# A fitted model's guesses for possibly hypothetical materials

According to ML-r2SCAN, amorphous W$_{70}$Ti$_{14}$La$_{8}$K$_{8}$ (remark: a learned potential made the glass) has a mean coordination of 12.0.

According to ML-r²SCAN+rVV10, amorphous Sb$_{60}$Se$_{25}$Si$_{15}$ (remark: a learned potential made the glass) has a mean coordination of 3.0.

At the ML-r2SCAN level, amorphous Ti58B25W17 (remark: a learned potential made the glass) shows a mean coordination of 11.8.

At the ML-r²SCAN+rVV10 level, amorphous As$_{62}$S$_{24}$P$_{9}$Sb$_{5}$ (remark: a learned potential made the glass) shows a mean coordination of 2.8.

According to ML-r²SCAN+rVV10, amorphous Ga33Ge7Se60 (remark: a learned potential made the glass) has a mean coordination of 3.2.

According to ML-r²SCAN+rVV10, amorphous Sc$_{62}$Ge$_{38}$ (remark: a learned potential made the glass) has a mean coordination of 10.7.

At the ML-r²SCAN+rVV10 level, amorphous C$_{0.44}$H$_{0.56}$ (2.033 g/cc) (remark: a learned potential made the glass; the potential biases the coordination) shows a mean coordination of 3.8.

According to ML-r2SCAN, amorphous B$_{44}$Zr$_{38}$Si$_{18}$ (remark: a learned potential made the glass) has a mean coordination of 10.1.

At the ML-r²SCAN+rVV10 level, amorphous As$_{58}$Ag$_{42}$ (remark: a learned potential made the glass) shows a mean coordination of 6.2.

At the ML-r²SCAN+rVV10 level, amorphous S$_{72}$Se$_{15}$Al$_{13}$ (remark: a learned potential made the glass) shows a mean coordination of 2.5.

At the ML-r²SCAN+rVV10 level, amorphous As68Si10S22 (remark: a learned potential made the glass) shows a mean coordination of 2.9.

According to ML-r2SCAN, amorphous Mo$_{69}$Hf$_{31}$ (remark: a learned potential made the glass) has a mean coordination of 12.8.

According to ML-r²SCAN+rVV10, amorphous S$_{42}$Ba$_{30}$Ge$_{14}$Se$_{14}$ (remark: a learned potential made the glass) has a mean coordination of 4.4.

At the ML-r²SCAN+rVV10 level, amorphous Ge$_{41}$Se$_{40}$Sb$_{19}$ (remark: a learned potential made the glass) shows a mean coordination of 3.0.

At the ML-r²SCAN+rVV10 level, amorphous Sb$_{36}$Te$_{30}$Se$_{21}$W$_{13}$ (remark: a learned potential made the glass) shows a mean coordination of 3.5.

According to ML-r²SCAN+rVV10, amorphous Te$_{57}$As$_{22}$Se$_{14}$In$_{7}$ (remark: a learned potential made the glass) has a mean coordination of 2.6.